Compound & Functional & Remark & p-SBH [eV] \\
\hline
ZrN on GaN(10-10) & ML-r²SCAN with HSE06 band edges & this method failed a lab check & 2.38 \\
GdB₂/ZnO(0001̄) Schottky contact & ML-r²SCAN with HSE06 band edges & this method failed a lab check; 4f levels left out & 2.58 \\
TiAl₃/diamond(111) Schottky contact & ML-r²SCAN with HSE06 band edges & this method failed a lab check & 1.16 \\
ScRu/InGaAs₂(001) Schottky contact & ML-r²SCAN with HSE06 band edges & this method failed a lab check & 0.77 \\
Ti5Te4 on 4H-SiC(0001) & ML-r²SCAN with HSE06 band edges & this method failed a lab check & 2.36 \\
CoZn₁₃/GaN(101̄0) Schottky contact & ML-r²SCAN with HSE06 band edges & this method failed a lab check & 2.07 \\
Mg/F-terminated diamond(111) Schottky contact & ML-r²SCAN with HSE06 band edges & this method failed a lab check & 4.72 \\
ZrPt₃/AlN(0001) Schottky contact & ML-r²SCAN with HSE06 band edges & this method failed a lab check & 2.51 \\
ZrCr2 on SiGe(110) & ML-r²SCAN with HSE06 band edges & this method failed a lab check & 0.47 \\
PdZn on BP(001) & ML-r²SCAN with HSE06 band edges & this method failed a lab check & 0.68 \\
Pt₃Zn/4H-SiC(0001) Schottky contact & ML-r²SCAN with HSE06 band edges & this method failed a lab check & 1.31 \\
MgGa₂/ZnSe(001) Schottky contact & ML-r²SCAN with HSE06 band edges & this method failed a lab check & 1.70 \\
ScCo on GaN(000-1) & ML-r²SCAN with HSE06 band edges & this method failed a lab check & 2.77 \\
Zr₃Cu₄Si₂/6H-SiC(0001) Schottky contact & ML-r²SCAN with HSE06 band edges & this method failed a lab check & 2.15 \\
ScSi/AlN(0001) Schottky contact & ML-r²SCAN with HSE06 band edges & this method failed a lab check & 3.33 \\
Nb₃Ga/Ge(001) Schottky contact & ML-r²SCAN with HSE06 band edges & this method failed a lab check & 0.16 \\